ML-DFT-r2SCAN gives V_N^{0} in monoclinic Ca2InSnN (Pm, #6) (in the nitrogen-rich limit) a ΔE_f of 1.63 eV.